Approximate values from a learned model (not simulated directly)

When Mg3Pt3Ag2 in P63/mcm is calculated with ML-DFT (r2SCAN), the R(650 nm) is 68.2 %.

We ran ML-DFT (r2SCAN) on Ba2YPd9 in R-3m and found that its R(650 nm) is 55.2 %.

We ran ML-DFT (r2SCAN) on Ba2In7K in P-4m2 and found that its R(650 nm) is 58.1 %.

When AuTaRu2 in Fm-3m is calculated with ML-DFT (r2SCAN), the R(650 nm) is 57.2 %.